# Machine-learning estimates for materials that may not exist

## Zr2Ge3OsSeO8 (space group P1)
ML-r2SCAN+rVV10 and r2SCAN results
Fröhlich coupling constant α for holes: 2.7

## Ca<sub>3</sub>Ir<sub>2</sub>Zr<sub>3</sub> (space group Cmcm, No. 63)
ML-r²SCAN results
absorption cross section per unit volume of a small sphere in water from 400 to 700 nm: 19 μm²/μm³